# Values estimated by a neural network

Formula & Space group & Method & Remark & Maximum zone-center phonon frequency (no LO-TO splitting) [cm-1] \\
\hline
Cs₂AgSnBiSe & Imm2, No. 44 & ML-r2SCAN meta-GGA & without LO-TO splitting & 194 \\
In₂HfO₅ & C2/c, No. 15 & ML-r2SCAN meta-GGA & without LO-TO splitting & 738 \\